Predictions of a model fitted to DFT for real and hypothetical materials (not first-principles results)

Pd$_{O}$ in Pd$_{2}$HfO$_{6}$ (Pc) was studied in ML-r2SCAN with HSE06 band edges (remark: further charges may be stable), where its acceptor ionization energy (0/-) equals 1.49 eV.
Within ML-r2SCAN with HSE06 band edges, F on Te's site in LaTeF (C2) (in the growth that favours it most) (remark: further charges may be stable) is found to have a defect formation enthalpy with the Fermi energy at midgap of 0.49 eV.